Estimates, from a fitted model

For each compound: ML-estimated band gap [eV]; ML-estimated θ_D [K]
BaCuBi2O5 | 1.59 250
K2CuCl2F2 | 2.47 240
Ca2BeAs2 | 1.49 350
Mg0.83Hg0.17Se | 2.28 220
In1.5Ga0.5HgS4 | 1.98 220
Al1.9Ga0.1O3 | 8.28 960
KAlS1.92Se0.08 | 4.01 260
InYb2Se4Br | 1.54 180
Zn3Cd10Ga2Te16 | 1.52 180
KBiSeO | 1.30 190
(NH4)2CdCl2Br2 | 4.48 220
Sc5IC6O2 | 1.63 440
NdHoO3 | 5.35 400
Zn0.56Mn0.44Te | 2.04 190
Pb4Sb3S8Cl | 1.49 190
BrCl | 2.50 130
NaGe2Bi2Se6S | 1.14 180
CsCoF2.76Cl0.24 | 4.07 270
Ag3Se0.3S0.7Br | 1.01 140
Al0.68In0.32As | 1.97 330
Na6PO5Br | 5.04 390
Ca1.5Sr0.5IrO4 | 0.47 370
ZnO0.13Se0.87 | 2.32 280
BaZnGe0.92Si0.08Se4 | 2.56 200
SrNa2S2 | 3.96 340
CsCdFeS3 | 1.56 190
CdGe0.95Sn0.05As2 | 0.58 250
P2Se2.9S0.1 | 2.35 180
Li2BeSiSe4 | 3.48 290
La5Zr2Mo3Cl3O19 | 3.13 350
CsLa9(Cd2S9)2 | 2.64 240
Y2GeCl2 | 0.71 270